Estimated by a model fitted to DFT

theta-Al2O3 (space group C2/m), Ti on Al's site next to Y on Al's site by ML-hybrid DFT (HSE06) (remark: shallow levels aren't counted) => (+1/0) charge transition level above the VBM 3.72 eV
diamond cubic Si (space group Fd-3m), P on Si's site next to Pd on Si's site by estimated hybrid DFT (HSE06) (remark: shallow levels aren't counted) => (+1/0) charge transition level above the VBM 0.55 eV
4H-SiC (space group P63mc), vanadium (V, which isn't a vacancy) on C's site next to interstitial Ni by ML-estimated hybrid DFT (HSE06) (remark: shallow levels aren't counted) => (+3/+2) charge transition level above the VBM 0.11 eV
rutile germanium(IV) oxide (space group P4_2/mnm, no. 136), Ga_Ge-Ca_Ge associate by ML-hybrid DFT (HSE06) (remark: shallow levels aren't counted) => (-1/-2) charge transition level above the VBM 1.44 eV
monoclinic hafnium(IV) oxide, H_i-O_Hf associate by surrogate hybrid DFT (HSE06) (remark: shallow levels aren't counted) => (-1/-2) charge transition level above the VBM 3.99 eV
α-quartz silicon(IV) oxide, F_O-Ca_Si associate by estimated hybrid DFT (HSE06) (remark: shallow levels aren't counted) => (+2/+1) charge transition level above the VBM 0.45 eV
monoclinic zirconium(IV) oxide, F_i-Ag_Zr associate by ML-estimated hybrid DFT (HSE06) (remark: shallow levels aren't counted) => (-2/-4) charge transition level above the VBM 2.45 eV
β-trisilicon tetranitride, Ti_Si-P_N associate by ML-hybrid DFT (HSE06) (remark: shallow levels aren't counted) => (+1/0) charge transition level above the VBM 1.05 eV